Rough figures, taken from calculations and perturbed at random

With approximate HSE06, we obtain for a Nb atom occupying a Hf site paired with Sr on the Hf site in monoclinic HfO2 (P21/c) a charge transition level (-1/-2) below the conduction band minimum of 1.01 eV.
With approximate HSE06, we obtain for aluminum at a hafnium site next to substitutional aluminum on the hafnium sublattice in Hf0.5Zr0.5O2 in hafnia's polar orthorhombic form, with Hf and Zr in alternate (001) planes (remark: the host may rearrange around Al_Hf–Al_Hf(0)) a binding energy with pair and constituents neutral of 1.49 eV.
Calculations on Mg on the In sublattice as a nearest neighbour of a single O vacancy in bixbyite In2O3 with approximate HSE06 yield a fixed-charge binding energy (q = +1) of 1.22 eV.
With approximate HSE06, we obtain for the Al_Ga-Al_Zn complex in InGaZnO4 (P2/m) (an ordered alloy) a binding energy of the pair in charge state +1 of -0.21 eV.
Calculations on Ga in interstitial configuration in charge state +3 in bixbyite Sc2O3 with approximate HSE06 yield a migration barrier (in all three dimensions) of 1.8 eV.
With approximate HSE06, we obtain for Ga migration by the interstitial mechanism in BeO (P63mc) (wurtzite, charge +3) a kinetic barrier to long-range diffusion (within the (0 0 1) plane) of 2.15 eV.
Calculations on interstitial C, q = 0 in GaSb (zinc-blende) with approximate r2SCAN yield a migration energy (in all three dimensions) of 0.46 eV.
Calculations on a H interstitial beside a Bi atom occupying a Ge site in germanium with approximate HSE06 yield a binding energy (positive if they attract) (Fermi level at the valence band's top) of 0.18 eV.
Calculations on Ga_Sn bound to a nearest-neighbour Sn vacancy with charge -5 in SnO2 (rutile) with approximate r2SCAN (remark: r2SCAN's barrier changed by -0.32 eV from the smaller supercell to the larger, so it may not be converged in the cell's size; The guest and the vacancy have formal charges of one sign, so they may repel, and be kept together only by the definition) yield a migration barrier (along [0 0 1]) of 1.88 eV.
Calculations on a nearest-neighbor pair of a vacancy on the Al site and O substituting for N in wurtzite AlN with approximate HSE06 (remark: v_Al can rearrange into a lower defect) yield a binding energy (positive if they attract) (O_N(+1) + v_Al(-3) → O_N–v_Al(-2)) of 3 eV.
Calculations on the H_i defect in the first coordination shell of one Hf atom in place of a host Ge atom in quartz-type GeO2 with approximate HSE06 (remark: the host may rearrange around Hf_Ge–H_i(-1)) yield a +1/-1 ionization level above the VBM of 5.04 eV.
Calculations on the nearest-neighbour pair of the C-on-O substitution and Nb on the Zr sublattice in monoclinic ZrO2 with approximate HSE06 (remark: the host may rearrange around C_O–Nb_Zr(+5); C_O–Nb_Zr(+5) may not be converged; the host may rearrange around C_O(+4)) yield a binding energy (positive if they attract) (C_O(+4) + Nb_Zr(+1) → C_O–Nb_Zr(+5)) of -0.29 eV.
Calculations on interstitial N atoms carrying total charge +1 in zinc-blende InP (unpaired electrons: 2) with approximate r2SCAN (remark: If the spin changes on the way, to 0 unpaired electrons, the barrier in r2SCAN could be as low as 1.08 eV; If the spin changes on the way, to 0 unpaired electrons, the barrier in HSE06 could be as low as 1.18 eV) yield a migration barrier (in all three dimensions) of 1.74 eV.
With approximate HSE06, we obtain for a complex of an aluminum atom occupying a carbon site and a hydrogen atom at an interstitial site in diamond an energy of the 0/-1 transition above the valence band top of 4.61 eV.
Calculations on interstitial H, q = -1 in YOF (R-3m) (rhombohedral) with approximate r2SCAN yield a migration barrier (in all three dimensions) of 1.5 eV.
With approximate HSE06, we obtain for a nearest-neighbor pair of Si in place of one Ga atom and Mn on the Ga site in wurtzite GaN a binding energy with the Fermi level at the valence band's top of -0.89 eV.